Approximate values from a learned model (not first-principles results):

Task: estimate the ML-r2SCAN, against HSE06's band edges result for Pb on As's site in MoAgAsS in P63mc.
Answer: defect's deepest level, from the nearer band edge 0.223 eV

Task: estimate the ML-DFT (r2SCAN) result for TlS₃H₃ in P6₃/m, No. 176.
Answer: mean longitudinal polar phonon 20.2 meV